In place of calculations or measurements, all entries below give a machine-learned model's estimate of what the named method would yield. Some random noise has been added.

ML-estimated HSE06 predicts the defect binding energy (pair and separate parts all uncharged, positive means bound) for the nearest-neighbour configuration of interstitial Al and a single Se atom replacing P in GaP (F-43m) to be -0.09 eV.
In the case of the first-neighbour pair formed by the Cu_Al substitutional defect and the V_O defect in LaAlO3, the pair binding energy (energy of the isolated neutral defects minus that of the neutral pair) from ML-estimated HSE06 is 5.53 eV.
The ML-estimated HSE06 functional places the binding energy (energy released when two neutral defects form a neutral pair) for an interstitial Na atom directly beside the Ti_i defect in θ-Al2O3 at about 0.6 eV.
What does ML-estimated HSE06 give for the association energy (energy released on pairing, with all species neutral) of a defect pair in Sc2O3 (Ia-3) with the Si_O substitutional defect next to N occupying one O site? 1.7 eV.
The ML-estimated HSE06 result for the neutral complex binding energy of substitutional Mo on the Ca site adjacent to a single Al atom replacing Ca in fluorite CaF2 is about 0.3 eV.
When bulk hexagonal BN with B at an interstitial site sitting right next to the O-on-N substitution is treated with ML-estimated HSE06, the neutral binding energy (referenced to the two isolated neutral defects, positive if pairing is favoured) is 2.6 eV.
